All values below are estimates from a machine-learned model of what the named method would give, not calculations or measurements. Some random noise has been added.

Here the defect-defect binding energy for the Bi-on-Ge substitution and one Bi atom in place of a host Ge atom side by side in SiGe, ordered as zinc blende (the real alloy is random) (remark: all defects neutral) is given by ML-estimated HSE06 as 0.3 eV.
The value we adopt for the ML-estimated HSE06 defect-pair binding energy (all species neutral, positive for attraction) of one Fe atom in place of a host Ge atom and Y on the Si sublattice in adjacent positions in the SiGe, ordered as zinc blende (the real alloy is random) lattice is about 1.9 eV.
Property: interstitial trapping energy (energy before capture minus energy after, neutral charge states throughout); system: one H atom in an interstitial position attached to the vacancy-dopant cluster CV in germanium; ML-estimated HSE06 value: 3.2 eV.
Method: ML-estimated HSE06; property: defect binding energy (pair and separate parts all uncharged, positive means bound); structure: the Cl_Ge substitutional defect and the Pd_Ge substitutional defect on neighbouring sites in Ge (Fd-3m); value: about 1.8 eV.
If you need the pair binding energy (neutral charge states, negative if unbound) for the N_Ge substitutional defect in the first coordination shell of Cu on a host lattice site in Ge (Fd-3m), ML-estimated HSE06 gives 1.5 eV.
Note that the ML-estimated HSE06 interstitial binding energy (relative to the existing neutral cluster and a distant neutral interstitial, positive if bound) for a single F interstitial added to a dopant-vacancy complex of composition Se4V in Ge (Fd-3m) is about 1.58 eV.
Q: What is the ML-estimated HSE06 defect binding energy (pair and separate parts all uncharged, positive means bound) for substitutional Y on the Si site and Te occupying one Si site side by side in silicon? A: 2.28 eV.
In the case of the Ge2BiV complex in Si (Fd-3m), the total binding energy (energy released on assembling the neutral cluster from isolated neutral defects) from ML-estimated HSE06 is about 3.1 eV.
Within ML-estimated HSE06, the neutral-state binding energy for a defect pair in SiGe, ordered as zinc blende (the real alloy is random) with Br occupying one Ge site next to Na at a site normally held by Ge comes to 3.3 eV.
